| formula | symmetry | functional | remark | predicted band gap [eV] |
|---|---|---|---|---|
| cubic NaSrRhH6 | F-43m, no. 216 | ML-HSE06 | - | 4.41 |
| tetragonal SrLa2Mn2O7 | I4/mmm, no. 139 | ML-HSE06 | - | 0.00 |
| monoclinic Na6HCl5 | C2/m, no. 12 | ML-HSE06 | - | 5.89 |
| orthorhombic BaNb5O13 | Pbcm, no. 57 | ML-HSE06 | - | 0.00 |
| cubic LaNi3Ir4O12 | Im-3, no. 204 | ML-HSE06 | - | 0.00 |
| rhombohedral CsPb2InI6 | R3, no. 146 | ML-HSE06 | - | 2.20 |
| orthorhombic Na2AlI5 | Cmcm, no. 63 | ML-HSE06 | - | 3.79 |
| tetragonal Ca4BiInS | I4mm, no. 107 | ML-HSE06 | - | 0.15 |
| orthorhombic Sm2Mg2Sc2AlCrO12 | Ama2, no. 40 | ML-HSE06 | 4f levels left out | 2.15 |
| monoclinic Y4B4O11F2 | C2/c, no. 15 | ML-HSE06 | - | 7.26 |
| orthorhombic Sc2Al5In4N7 | C2221, no. 20 | ML-HSE06 | - | 0.00 |
| orthorhombic MgZn(CO3)F2 | Immm, no. 71 | ML-HSE06 | - | 6.71 |